barium selenate (No. 62) by ML-r2SCAN shifted to the HSE06 gap -> predicted offset of the absorption onset above the band gap 0.611 eV
C10H6NiAsO2 (No. 7) by ML-r2SCAN+rVV10 shifted to the HSE06 gap -> predicted offset of the absorption onset above the band gap 0.081 eV